Estimated by a model fitted to DFT

estimated r²SCAN+rVV10 run on I41/amd WB(001) on Pm-3m NiAl(110) finished: work of separation = 3.81 J/m²
estimated r²SCAN+rVV10 run on Hf5Si3(10-10)/hexagonal MoS2(0001) (remark: this method failed a lab check: work of separation) finished: work of separation = 2.02 J/m²